A fitted model's guesses for real and hypothetical materials:

ML-r2SCAN meta-GGA gives Na and Zn on each other's sites in Na6ZnO8 (space group Fm-3m) (charge: 0) a site-exchange energy for two neighboring atoms of 0.96 eV. ML-r2SCAN meta-GGA gives Ti and O on each other's sites in Y4Ti3O12 (space group P1) (charge: 0) a site-exchange energy for two neighboring atoms of 7.04 eV. ML-r2SCAN meta-GGA gives the As–S antisite pair in ZrAsS (space group Immm) (charge: 0) a site-exchange energy for two neighboring atoms of 1.90 eV. ML-r2SCAN meta-GGA predicts that the Fe–Mn antisite pair in Ta9Ti8Mn4Fe3 (space group R-3m) (charge: 0) has a site-exchange energy for two neighboring atoms of -0.22 eV.